Neither calculated nor measured, every value below is a machine-learned model's estimate of what the named method would find. Some random noise has been added.

What does ML-predicted HSE06 give for the complex binding energy (sum of the two neutral formation energies minus that of the neutral pair) of a single Sr atom replacing Si with the Zr-on-Ge substitution as its nearest neighbour in SiGe, ordered as zinc blende (the real alloy is random)? 2.7 eV.
[ML-predicted HSE06] The capture energy (drop in energy on adding one neutral interstitial to the neutral cluster) for one Co atom in an interstitial position attached to a complex of one vacancy and three Sn on adjoining lattice sites in Si is about 1.96 eV.
The ML-predicted HSE06 value of the trapping energy (energy released when the neutral cluster binds one more neutral interstitial) for a vacancy decorated with four Ga on adjacent substitutional sites in Ge with the Cu interstitial attached is 2.7 eV.
The entry for a substitutional Y atom paired with substitutional C on the Si site at nearest-neighbour distance in silicon records the ML-predicted HSE06 binding energy (neutral pair relative to its separate neutral parts, positive if bound) as 1.4 eV.
The pair dissociation energy (energy needed to split the neutral pair into isolated neutral defects) that ML-predicted HSE06 assigns to the Na interstitial as a nearest neighbour of a single Hf atom replacing Ge in SiGe, ordered as zinc blende (the real alloy is random) is about 0.8 eV.
In this work, the defect-pair binding energy (all species neutral, positive for attraction) for one W atom in an interstitial position with the Au-on-Si substitution as its nearest neighbour in SiGe, ordered as zinc blende (the real alloy is random) at the ML-predicted HSE06 level is 1.47 eV.
